Estimates, from a fitted model

BInPt3 (RT): ML-estimated volume per atom = 14.54 Å³/atom
RbCaLa3Sb4's room-temperature ML-estimated thermal conductivity is 0.76 W/(m K).
ML-estimated bandgap (Na3TlSb2Te5): 1.1 eV
Q: What is the ML-estimated formation enthalpy of Ag0.15Cu1.65Se?
A: -0.18 eV/atom.